O on Si's site in SiC (space group P63mc) was studied in an ML model of the study of a defect (r2SCAN, against HSE06's band edges) (remark: further charges may be stable), where its energy of formation of the defect with the Fermi energy at the gap centre, in the growth limit that favours it equals 6.65 eV.
the Pb0.5Sr0.5TiO3/KNb0.75Ta0.25O3 interface (substrate: Ba0.5Pb0.5Hf0.75Ti0.25O3(001)) was studied in an ML model of a dielectric-dependent hybrid with spin–orbit coupling (remark: this method failed a lab check), where its conduction band lineup (KTa0.25Nb0.75O3 measured from Sr0.5Pb0.5TiO3) equals -0.42 eV.
A Na self-interstitial in sodium tungstate (space group P6_3/mmc) was studied in ML-r2SCAN with HSE06 band edges (remark: further charges may be stable), where its (+/0) donor level above the valence band equals 4.89 eV.
Ra2SrTaO6 (space group C2/m) was studied in ML-r2SCAN, where its Drude plasma frequency equals 1.11 eV.
Within ML-r2SCAN, a (010)-oriented LiMgMn8Re3Os3 surface (space group Ima2) is found to have a surface energy γ of 2.15 J/m².
Within ML-r2SCAN, In in Ta at 800 K is found to have a GB segregation free energy of -0.35 eV.
tellurium in copper at 700 K was studied in ML-r2SCAN, where its GB segregation free energy equals -0.93 eV.
Within ML-HSE06 on a learned potential's paths, Ta migration by the interstitial mechanism in Bi2CuTaO6 (space group P21/c) (charge: 2, path: the easiest) is found to have an Em of 1.68 eV.
Within ML-r2SCAN, non-crystalline Ge32Nb64W4 (remark: a learned potential made the glass; the modulus is about 15% above a fully relaxed glass's) is found to have a Young modulus of 155 GPa.
Gd2YSi3 (space group Fmmm) was studied in ML-r2SCAN, where its shear modulus G equals 64 GPa.
K(110) on Ta2O5(111) (B-type pentoxide structure) was studied in ML-r2SCAN+rVV10 (remark: this method failed a lab check), where its work of interfacial separation per unit area equals 0.87 J/m².
C7H14INaO6 (space group C222_1) was studied in ML-r2SCAN+rVV10, where its hole mass equals 7.9 m0.
Within an ML model of a dielectric-dependent hybrid with spin–orbit coupling, the PbTiO3/LaSc0.5Al0.5O3 interface (substrate: Ba0.5Pb0.5TiO3(001)) (remark: this method failed a lab check) is found to have a valence band lineup (PbTiO3 measured from LaAl0.5Sc0.5O3) of 1.13 eV.
Within ML-HSE06, Er(ClO4)3 (space group P63/m) is found to have a high-frequency relative permittivity of 2.45.
Within ML-r2SCAN+rVV10, Cd2InBi5 (space group Cm) is found to have an enthalpy of formation of 0.07 eV/atom.
Within ML-r2SCAN, Ca3La9V6Cr2Ru3 (space group P4_2/mmc) is found to have a ρ(300 K) of 173 μΩ cm.